A machine-learned model estimated all of the following values to approximate the stated functional; they are not calculations or measurements. Some random noise has been added.

The ML-predicted HSE06 complex binding energy (sum of the two neutral formation energies minus that of the neutral pair) for zircon, ZrSiO4 containing a single Hf interstitial and one Zr atom in an interstitial position as nearest neighbours is about -0.03 eV.
ML-predicted HSE06 pairing energy (isolated neutral defects minus neutral pair, positive if bound) for substitutional W and the Cd-on-Si substitution in adjacent positions in the Si (Fd-3m) lattice: about 0.0 eV.
The value we adopt for the ML-predicted HSE06 binding energy (neutral pair relative to its separate neutral parts, positive if bound) of the Sb_Se substitutional defect next to a single Si atom replacing Zn in ZnSe is about 3.3 eV.
If ML-predicted r2SCAN is used for substitutional Mg at the ScPt/Si(111) interface (remark: an idealized interface), the resulting interfacial segregation energy is -2.35 eV.
Note on substitutional Bi on the Si site at the junction of Ca and Si(111) (remark: an idealized interface): segregation energy per atom (most stable interface position minus a position inside the semiconductor) with ML-predicted r2SCAN is -0.8 eV.
When the Li_i defect at the plane of contact between Nb3Ge (A15) and Si(111) (remark: an idealized interface) is treated with ML-predicted r2SCAN, the interfacial segregation energy is -0.87 eV.
ML-predicted HSE06 | the Si2V complex in Ge (Fd-3m) with the Au interstitial attached (remark: all defects neutral) | stepwise interstitial binding energy | 5.3 eV
ML-predicted r2SCAN | Ni at an interstitial site at the interface of Si3Ge(001) with an overlayer of amorphous Ga2O3 (remark: an idealized interface; a learned potential made the glass) | segregation energy per atom (most stable interface position minus a position inside the semiconductor) | about -0.2 eV
The entry for tetragonal zirconia-type ZrO2(101) coated with Ni(111), with a sheet density of 1.3e15 H atoms per cm² at the boundary (remark: this method failed a lab check: a work of adhesion's change between two substrates) records the ML-predicted r2SCAN+rVV10 separation energy per unit area (after relaxation, impurity kept on the side that minimizes the energy) as 0.5 J/m2.
The predicted pairwise binding energy for an interstitial N atom paired with Cl substituting for Ge at nearest-neighbour distance in germanium (remark: all defects neutral), using ML-predicted HSE06, is 2.0 eV.
If ML-predicted HSE06 is used for a single Ge atom replacing W and an added Li atom on top of the layer on neighbouring sites in monolayer WS2, the resulting neutral-state binding energy is 2.1 eV.
Entry for the Nb-on-La substitution as a nearest neighbour of F on the O sublattice in La2O3: ML-predicted HSE06 complex binding energy (sum of the two neutral formation energies minus that of the neutral pair) = about 0.3 eV.
For the Ru interstitial with the Li_i defect as its nearest neighbour in Ge (Fd-3m), we find the ML-predicted HSE06 neutral complex binding energy to be 0.91 eV.
We consider the O_i defect at the interface of Ge(110) with an overlayer of ZrGe (FeB type) (remark: an idealized interface), for which the ML-predicted r2SCAN segregation energy is about -1.6 eV.
Based on ML-predicted r2SCAN+rVV10, the work of separation (relaxed separated slabs minus the joined interface, per unit area, with the impurity on its preferred side) for the interface between Li(110) and Nb-ended NbB2(0001) (aluminium diboride structure) containing Al at 0.90 monolayer coverage (remark: this method has passed no lab check, and failed one on pairs that react) is estimated at about 2.06 J/m2.
Applied to the Cd(0001)/lithium niobate-type LiNbO3(11-20) interface with a sheet density of 2.4e14 B atoms per cm² (remark: not checked against measurements), ML-predicted r2SCAN gives the impurity-modified work of separation as 0.1 J/m2.
Checked the ML-predicted HSE06 total association energy (energy released when the vacancy and all dopants come together, all species neutral) for the BiGa3V cluster in germanium and got 3.4 eV.
The ML-predicted HSE06 data give the stepwise interstitial binding energy for the vacancy-centred Te2V cluster in Ge (Fd-3m) after capturing one Al atom in an interstitial position (remark: all defects neutral) as 3.41 eV.
